Estimates only: a machine-learned model predicted what each named method would give, and no value below is a calculation or measurement. Some random noise has been added.

For an interstitial vanadium atom and the Re_In substitutional defect on neighbouring sites in crystalline InGaZnO4, with Ga and Zn ordered in rows, surrogate HSE06 gives the neutral complex binding energy as 2.0 eV.
With the surrogate r2SCAN functional, the segregation energy (dopant energy at the best interface site minus that inside the semiconductor) for an extra B atom between lattice sites sitting between the amorphous La2O3 film and the Ge(001) surface (remark: an idealized interface; a learned potential made the glass) works out to about -2.9 eV.
Turning to Ga substituting for Ge at the interface that Ge(001) forms with LaS (remark: an idealized interface), the surrogate r2SCAN best-site segregation energy (interface minus semiconductor interior) amounts to 0.39 eV.
The entry for the Be-on-Si substitution adjacent to one Ni atom in an interstitial position in Si (Fd-3m) records the surrogate HSE06 pair dissociation energy (energy needed to split the neutral pair into isolated neutral defects) as about 2.02 eV.
Evaluating the neutral complex binding energy for the nearest-neighbour configuration of an extra H atom between lattice sites and Zr at an interstitial site in 3C-SiC with surrogate HSE06 gives 1.9 eV.
With surrogate r2SCAN, the relaxed film-substrate work of separation for the Pd(111)/tugarinovite-type MoO2(100) stack with H at a dose of 9.7e14 cm^-2 between the layers (remark: not checked against measurements) is 0.9 J/m2.
Within surrogate HSE06, the binding energy (cost of moving the two defects far apart, all species neutral) for the nearest-neighbour configuration of a single Hf vacancy and the Ni-on-Hf substitution in hafnon, HfSiO4 comes to 1.4 eV.
The surrogate HSE06 value of the association energy (energy released on pairing, with all species neutral) for Ge at a site normally held by C and interstitial C in adjacent positions in the diamond lattice is about 0.74 eV.
Note that the surrogate HSE06 binding energy for an extra Ta atom between lattice sites adjacent to Cl at a site normally held by P in InP (F-43m) (remark: all defects neutral) is 0.7 eV.
